Surrogate-model predictions for real and hypothetical materials (not calculations):

compound & space group & functional & result \\
\hline
Pt$_3$ScSr$_3$Ba$_6$ & P4$_2$/mcm, #132 & ML-r2SCAN & cohesion energy 3.43 eV/atom \\
RuTl$_2$Ta$_4$IO$_{16}$ & P$\bar{1}$, #2 & ML-r²SCAN shifted to the HSE06 gap & direct absorption onset at α = 1 μm⁻¹ 1.90 eV \\
Na3GeS3 & P21/c & ML-r²SCANh & predicted minimum vertical gap between the valence and conduction bands 3.70 eV \\
Zr$_5$TmN$_4$ & C2/m, #12 & ML-r2SCAN & elastic tensor component C$_{66}$ 114.8 GPa \\